Estimates, from a fitted model

# ML-estimated characteristic Debye temperature [kelvin]
Re2Mo4Se8: 224
YSiRh: 364
KCu2S2: 261
Sm6CoSe2 (space group P-62m): 206
Hf1.2Ca0.8Fe12P7: 465
SiTaZr (space group Im-3m, #229): 366
PtMgS: 283
ScBi: 220
Al9Mn2Ba: 417
Mo4Ga20.8S0.2: 255
CdBa2Sb2: 181
Ir0.679Ni0.291Se2: 242
CuHfSi: 398
Sn4V2Hf: 268
BaRu2: 157
Tl3Sc: 133
RhZrGe: 360
YAu2.25Zn0.75B: 238
InSn2Mn5: 285
Mg4Ga6Rh7: 348
Sn2LiAs3: 252
SnTaTe4: 158
BaSi3Rh: 349
SeAl3: 362